Task: estimate the ML-r²SCAN result for RbBa₂₂LiCaAt₆H₄₂ (F4̄3m).
Answer: effective mass (holes) 1.53 m0

Q: What does ML-r2SCAN+rVV10, averaged at 300 K give for Y₃CdO₂(ScH₄)₂Br₃F₂ (P3)?
A: The mean hole effective mass mh* is 1.27 m0.